Properties predicted by machine learning (not simulated directly):

gallium niobate (GaNbO4) [C2/m]; ML-r²SCAN+rVV10; estimated band gap: 4.00 eV